These calculated values have been blurred a little, so none is exact.

What does approximate hybrid DFT (HSE06) give for the association energy for neutral pair from neutral constituents (isolated defects minus complex) of F on O's site next to interstitial N in monoclinic HfO2 (P21/c) (remark: F_O–N_i can rearrange into a lower defect; N_i can rearrange into a lower defect)? 3.5 eV.
If you need the association energy for neutral pair from neutral constituents (isolated defects minus complex) for the $\mathrm{C_{O}}$–$\mathrm{Ca_{Hf}}$ pair in m-HfO$_{2}$ (remark: the host may rearrange around Ca_Hf(0)), approximate hybrid DFT (HSE06) gives about 5.5 eV.
For the $\mathrm{Mg_{Hf}}$–$\mathrm{N_{O}}$ pair in monoclinic HfO$_{2}$, the approximate hybrid DFT (HSE06) association energy for neutral pair from neutral constituents (isolated defects minus complex) is about 3.10 eV.
The approximate hybrid DFT (HSE06) value of the association energy for neutral pair from neutral constituents (isolated defects minus complex) for the $\mathrm{Al_{Si}}$–$\mathrm{Al_{Si}}$ pair in 3C-SiC (F$\bar{4}$3m) (remark: Al_Si(0) may not be converged) is -0.15 eV.
The association energy for neutral pair from neutral constituents (isolated defects minus complex) for the $\mathrm{S_{O}}$–$\mathrm{V_{O}}$ pair in quartz (SiO$_{2}$) (P3$_{2}$21), according to approximate hybrid DFT (HSE06), is 0.35 eV.
Result for the $\mathrm{V_{Ge}}$–$\mathrm{H_{i}}$ pair in diamond-cubic Ge, approximate hybrid DFT (HSE06) level, association energy for neutral pair from neutral constituents (isolated defects minus complex): about 3.04 eV.
Approximate hybrid DFT (HSE06) | the $\mathrm{Cl_{Se}}$–$\mathrm{P_{Se}}$ pair in 2H-WSe$_{2}$ | association energy for neutral pair from neutral constituents (isolated defects minus complex) | about 2.41 eV
Question: For Ge on Si's site next to Te on Si's site in diamond cubic Si (Fd-3m), what is the association energy for neutral pair from neutral constituents (isolated defects minus complex) in approximate hybrid DFT (HSE06)? Answer: -0.01 eV.
What does approximate hybrid DFT (HSE06) give for the association energy for neutral pair from neutral constituents (isolated defects minus complex) of As on Ge's site next to In on Ge's site in diamond-cubic Ge (Fd-3m)? about 1.75 eV.
